Estimated by a model fitted to DFT

| Crystal | System | Theory | Remark | Depth of the -2/-3 level below the CBM [eV] |
|---|---|---|---|---|
| Hf0.5Zr0.5O2 in hafnia's polar orthorhombic form, with Hf and Zr in alternate (001) planes | complex of a Ca atom occupying a Hf site and Mn in place of one Hf atom | ML-estimated HSE06 | shallow levels aren't counted | 3.32 |